Estimated by a model fitted to DFT

surrogate r2SCAN+rVV10 gives Im-3m W(110) on P63/mmc AuSn(10-11) an interfacial work of separation of 3.03 J/m2.
surrogate r2SCAN+rVV10 predicts that hexagonal LaGa2(0001) on a hexagonal close-packed Os(10-10) substrate has an interfacial work of separation of 3.62 J/m2.
surrogate r2SCAN+rVV10 predicts that cubic GaP(110) on a trigonal CaI2(0001) substrate has an interfacial work of separation of 0.18 J/m2.
surrogate r2SCAN+rVV10 gives Ag(111) in contact with Ni2B(101) (CuAl2 type) (remark: this method has passed no lab check, and failed one on pairs that react) an interfacial work of separation of 2.82 J/m2.